Compound; Symmetry; System; Functional; Remark; Result
triclinic InAs2S4Br; P-1, triclinic; Se at an interstitial site, at the chemical potential limit most favorable to the defect; ML-r2SCAN+rVV10 with HSE06 band edges; further charges may be stable; formation energy with Fermi level in mid gap 1.27 eV
In4GeS4; Pa-3; V on Ge's site; an ML model of the study of a defect (r2SCAN, against HSE06's band edges); further charges may be stable; defect's formation energy in mid-gap, under the growth that favours it 2.08 eV
tetragonal KNa5AlTe3As5; I4/mmm, tetragonal; K vacancy, at the chemical potential limit most favorable to the defect; ML-r2SCAN+rVV10 with HSE06 band edges; further charges may be stable; formation energy with Fermi level in mid gap 0.43 eV
GeAsO3F; P21/c; interstitial Ge, in the growth that favours it most; ML-r2SCAN+rVV10 with HSE06 band edges; further charges may be stable; formation energy with Fermi level in mid gap 3.76 eV
orthorhombic Ca2SnS3; Immm, orthorhombic; Cl substituting for S, at the chemical potential limit most favorable to the defect; ML-r2SCAN with HSE06 band edges; further charges may be stable; formation energy with Fermi level in mid gap 0.51 eV
monoclinic Rb2MgCdGe8P10; Pm, monoclinic; Ir substituting for Ge; an ML model of the study of a defect (r2SCAN, against HSE06's band edges); further charges may be stable; defect's formation energy in mid-gap, under the growth that favours it 2.72 eV
rhombohedral RbDyS2; R-3m, rhombohedral; Cl substituting for S, at the chemical potential limit most favorable to the defect; ML-r2SCAN+rVV10 with HSE06 band edges; further charges may be stable; formation energy with Fermi level in mid gap -0.41 eV
cubic Mg6P3N; Ia-3, cubic; N interstitial, at the chemical potential limit most favorable to the defect; ML-r2SCAN with HSE06 band edges; further charges may be stable; formation energy with Fermi level in mid gap 2.42 eV
monoclinic Ca3Ga2N4; C2/c, monoclinic; Tb substituting for Ca, at the chemical potential limit most favorable to the defect; ML-r2SCAN with HSE06 band edges; further charges may be stable; formation energy with Fermi level in mid gap 0.76 eV
tetragonal ZnIn2SnP4; I-42m, tetragonal; Al substituting for Zn, at the chemical potential limit most favorable to the defect; ML-r2SCAN with HSE06 band edges; further charges may be stable; formation energy with Fermi level in mid gap 0.00 eV
tetragonal Hf2Ni2GaSb; I-42d, tetragonal; Nb substituting for Hf; an ML model of the study of a defect (r2SCAN, against HSE06's band edges); further charges may be stable; defect's formation energy in mid-gap, under the growth that favours it 0.77 eV
tetragonal Na5Nd4Si4O16F; I-4, tetragonal; Er substituting for Na, at the chemical potential limit most favorable to the defect; ML-r2SCAN with HSE06 band edges; further charges may be stable; formation energy with Fermi level in mid gap -1.10 eV